# Predictions of a model fitted to DFT for possibly hypothetical materials (not calculations)

[ML-DFT (r2SCAN)] amorphous Ta31W59Y10 (remark: a learned potential made the glass; the modulus is about 15% above a fully relaxed glass's): Young's modulus = 145 GPa
[ML-r²SCAN+rVV10] amorphous Mg0.54Si0.46OxNy (N/(N+O) = 0.46) (remark: a learned potential made the glass): Young's modulus = 148 GPa
[ML-r²SCAN+rVV10] amorphous Si0.83C0.1N0.07 (density 1.956 g/cm³) (remark: a learned potential made the glass): Young's modulus = 89 GPa
[ML-r²SCAN+rVV10] amorphous Hf58Mg33Sr9 oxide (remark: a learned potential made the glass): Young's modulus = 130 GPa
[ML-r²SCAN+rVV10] amorphous Ge5Sb43Se52 (remark: a learned potential made the glass): Young's modulus = 21 GPa
[ML-r²SCAN+rVV10] amorphous Hf0.78Ti0.22OxNy (N/(N+O) = 0.38) (remark: a learned potential made the glass): Young's modulus = 162 GPa
[ML-r²SCAN+rVV10] amorphous Ta0.57Zr0.37Bi0.06O2.255 (remark: a learned potential made the glass): Young's modulus = 104 GPa
[ML-DFT (r2SCAN)] amorphous Ta38W56Y6 (remark: a learned potential made the glass; the modulus is about 15% above a fully relaxed glass's): Young's modulus = 158 GPa
[ML-r²SCAN+rVV10] amorphous La64Zr36 oxide (remark: a learned potential made the glass): Young's modulus = 94 GPa
[ML-r²SCAN+rVV10] amorphous Ca33Mg28Ti24B15 oxide (remark: a learned potential made the glass): Young's modulus = 87 GPa
[ML-DFT (r2SCAN)] amorphous Ti55Pt45 (remark: a learned potential made the glass; the modulus is about 15% above a fully relaxed glass's): Young's modulus = 118 GPa
[ML-r²SCAN+rVV10] amorphous Zn39W26In26Zr9 oxide (remark: a learned potential made the glass): Young's modulus = 77 GPa
[ML-DFT (r2SCAN)] amorphous Co73Fe16P11 (remark: a learned potential made the glass; the modulus is about 15% above a fully relaxed glass's): Young's modulus = 157 GPa
[ML-r²SCAN+rVV10] amorphous Ag18Se67Si15 (remark: a learned potential made the glass): Young's modulus = 23 GPa
[ML-r²SCAN+rVV10] amorphous Ge0.68Ta0.32O2.16 (remark: a learned potential made the glass): Young's modulus = 63 GPa
[ML-r²SCAN+rVV10] amorphous As20Ge19P28Te33 (remark: a learned potential made the glass): Young's modulus = 28 GPa